Crystal, Symmetry, Functional, Remark, Result
Ba2Ni6SiP, R-3m, ML-r2SCAN, -, interband ε2 (0.5 eV) 55
CuAlOS, P4/nmm, ML-r2SCAN, -, Young's modulus 119 GPa
PtCo3Fe4, No. 229, ML-r2SCAN, -, spin polarisation of current 73 %
BeLi2SiTe4, No. 82, ML-r²SCAN+rVV10, -, hole mass (along c) 0.42 m_e
Cu2Fe15RaSb14, No. 65, ML-r2SCAN, -, reflectance (dip in reflectance) 44.2 %
Na3BO3, No. 167, ML-r²SCAN shifted to the HSE06 gap, -, onset of direct absorption at 10 per μm 6.81 eV
Ag2La3, No. 71, ML-r2SCAN, -, absorption of a small sphere in water (700 to 1350 nm) 4.64 μm²/μm³
Ti(0001)/RbCaF3(100), -, ML-r²SCAN+rVV10 with HSE06 band edges, this method failed a lab check, hole barrier 7.21 eV
Ga4PdCa, No. 63, ML-r2SCAN, -, permittivity at 633 nm (ε1) -14.7
BaYPdCu, Amm2, ML-r2SCAN, -, resistivity times mean free path along worst axis 28.7 ×10⁻¹⁶ Ω m²
LaCr3O6, No. 62, ML-r²SCAN+U, -, elastic constant (C44) 104.3 GPa
PuNa2Rb3F9, No. 164, ML-r²SCAN + spin-orbit coupling, -, conduction spin splitting coefficient α 0.0000 eV Å